Machine-learning estimates for real and hypothetical materials

* a-SiO$_2$/a-HfO$_2$ interface with RbO_x interlayer: ML-r²SCAN (remark: a learned potential made the glass; this method failed a lab check; the HfO2 is largely crystalline) threshold voltage shift -2.19 V
* Tb/4H-SiC(0001): ML-r²SCAN interface energy E$_{int}$ 0.7 J/m2
* CaF$_2$(110) on cubic C(110), lattice match 3: ML-r2SCAN+rVV10 with HSE06 band edges valence band offset of the film with respect to the substrate -2.2 eV
* PuAl$_3$Co$_6$Ni$_4$Mo$_3$ (space group P$\bar{6}$2m, hexagonal): ML-r²SCAN bulk modulus B 180 GPa
* ZnTa$_2$N$_4$ (zinc tantalum nitride) (space group Ima2, orthorhombic): ML-HSE predicted band gap E$_g$ 1.9 eV
* MgCu$_6$Si$_4$ (magnesium copper silicide) (space group P$\bar{6}$m2, hexagonal), (20$\bar{2}$1)-oriented surface: an ML model of the study of adsorption in HSE06 (starting from r2SCAN's structures) adsorption energy E$_{ads}$ of CO calculated with the HSE06 hybrid functional -0.7 eV
* melt-quenched amorphous Si$_{0.86}$Al$_{0.14}$O$_{1.73}$N$_{0.13}$: ML-r²SCAN (remark: a learned potential made the glass) formation energy E$_f$ -2.8 eV per atom
* Sc$_7$As$_3$ (scandium arsenide) (space group P6$_3$mc, hexagonal): ML-r²SCAN modulus of rigidity 46 GPa
* amorphous Si54N46 oxynitride with 21% N: ML-r²SCAN (remark: a learned potential made the glass) total dielectric constant (electronic + ionic) 6.3
* Sr$_4$ON$_2$ (space group P$\bar{1}$, triclinic), Fe-on-Sr substitution (FeSr): ML-DD-RSH-CAM (remark: further charges may be stable) (+/0) donor level above the valence band 1.4 eV
* CuZn(110)/Ti-terminated Mn5Si3-type Ti$_5$Si$_3$(10$\bar{1}$1) stack: ML-r2SCAN+rVV10 (remark: this method failed a lab check) ideal work of separation 3.1 J/m2
* Zn0.625Cd0.375Te/ZnTe on ZnTe(001): ML-HSE06 + SOC (remark: this method failed a lab check) valence band offset of the first layer with respect to the second layer 0.1 eV
* PtAl$_2$/In$_2$AsP(001): ML-r2SCAN with HSE06 band edges (remark: this method failed a lab check) n-type Schottky barrier 0.0 eV
* Na$_2$WTe$_4$O$_{12}$ (space group C2/c, monoclinic): ML-r²SCAN predicted band gap E$_g$ 3.4 eV
* Ti$_4$CuAu intermetallic (space group P4/mmm, tetragonal), neutral Au vacancy (VAu), Au-rich growth conditions: ML-r²SCAN formation energy E$_f$ 2.0 eV
* Sr$_2$Nb$_2$O$_7$ (strontium niobium oxide) (space group P$\bar{1}$, triclinic), (1$\bar{1}$2)-oriented surface: ML-r²SCAN ionization potential 6.6 eV
* In3CuO (space group I4/mcm), (101) surface: ML-r²SCAN work function 4.1 eV
* Re(10$\bar{1}$0)/antimonene monolayer: ML-r2SCAN+rVV10 with HSE06 band edges (remark: this method failed a lab check) n-type Schottky barrier 1.0 eV
* Zr$_5$Te$_4$(110)/BaSiO$_3$(001) stack: ML-r2SCAN+rVV10 (remark: this method failed a lab check) ideal work of separation 0.6 J/m2
* GdOPb (space group F$\bar{4}$3m, cubic): ML-r²SCAN intraband plasma frequency 4.0 eV
* Al$_2$SbAsH$_6$Ru$_2$ (space group Cmc2$_1$, orthorhombic): ML-HSE predicted band gap E$_g$ 1.7 eV
* AgAs$_2$ (silver arsenide) (space group P2$_1$/c, monoclinic): ML-r²SCAN ion-clamped dielectric constant 16
* ScNiSb(100)/bcc W(100) stack: ML-r2SCAN+rVV10 (remark: this method failed a lab check) ideal work of separation 3.9 J/m2
* Sc$_5$Fe$_3$PdPt$_7$ intermetallic (space group I$\bar{4}$m2, tetragonal): ML-r²SCAN intraband plasma frequency 3.3 eV